Hf3 Sb2 Zr2 (#12)
functional: ML-DFT-r2SCAN
shear modulus: 48.7 GPa

C31 In1 N32 (#44)
functional: ML-HSE06+D3
formation energy: 0.26 eV per atom